Machine-learning estimates, not calculations

formula  method  remark  work of separation [J/m²]
TiAl(101) on Li2O(110) (antifluorite structure)  ML-predicted r2SCAN+rVV10  this method failed a lab check: a work of adhesion's change between two substrates  1.39